Machine-learning estimates, not calculations

We ran ML-predicted hybrid DFT (HSE06) on Co diffusing interstitially in zinc-blende aluminum arsenide (F-43m) (2+ charge state) and found that its migration barrier is 0.71 eV.
When Te migration by the interstitial mechanism in GeO2 (P42/mnm) (rutile, charge +2) is calculated with ML-estimated DFT (r2SCAN), the migration barrier is 1.2 eV.
When the complex formed by As at the Al position and the Fe interstitial in α-aluminum oxide (R-3c) is calculated with ML-estimated hybrid DFT (HSE06), the pair binding energy (energy released on pairing) for As_Al^1+ + Fe_i^1+ ⇌ (As_Al–Fe_i)^2+ is 0.34 eV.
We ran ML-estimated hybrid DFT (HSE06) on the complex formed by the K interstitial and interstitial O in ordered Hf0.5Zr0.5O2 (Pc) (long-range-ordered alloy) (remark: shallow levels aren't counted) and found that its (1-/3-) level relative to the valence band maximum is 5.48 eV.
When the complex formed by Sr at the Si position and the Cl interstitial in hafnium orthosilicate (I41/amd) is calculated with estimated hybrid DFT (HSE06), the pair binding energy (energy released on pairing) for Sr_Si^0 + Cl_i^1+ ⇌ (Sr_Si–Cl_i)^1+ is 1.49 eV.
We ran ML-hybrid DFT (HSE06) on Co diffusing interstitially in tetragonal zirconium dioxide (P42/nmc) (1+ charge state) and found that its migration barrier is 1.55 eV.
We ran surrogate hybrid DFT (HSE06) on the complex formed by C at the W position and Mg at the W position in 2H-tungsten disulphide (remark: shallow levels aren't counted) and found that its (1-/2-) level's depth below the conduction band minimum is 0.85 eV.
We ran surrogate hybrid DFT (HSE06) on the complex formed by Nb at the Si position and the Fe interstitial in sinoite (disilicon dinitride oxide) and found that its pair binding energy (energy released on pairing) for Nb_Si^1+ + Fe_i^1+ ⇌ (Nb_Si–Fe_i)^2+ is -0.55 eV.
We ran ML-predicted hybrid DFT (HSE06) on As migration by the vacancy mechanism in HfO2 (P21/c) (monoclinic, on O's site, paired with a vacancy of O, charge +1) and found that its migration barrier is 2.86 eV.
When the complex formed by the Na interstitial and the Ni interstitial in c-silicon is calculated with ML-predicted hybrid DFT (HSE06), the pair binding energy (energy released on pairing) for Na_i^1+ + Ni_i^0 ⇌ (Na_i–Ni_i)^1+ is 0.06 eV.
We ran surrogate hybrid DFT (HSE06) on the complex formed by N at the O position and the Cu interstitial in beta-gallium(III) oxide (remark: shallow levels aren't counted) and found that its (4+/3+) level's depth below the conduction band minimum is 3.59 eV.
When the complex formed by Fe at the Si position and Sn at the Si position in beta-silicon nitride is calculated with surrogate hybrid DFT (HSE06), the pair binding energy (energy released on pairing) for neutral defects is 0.15 eV.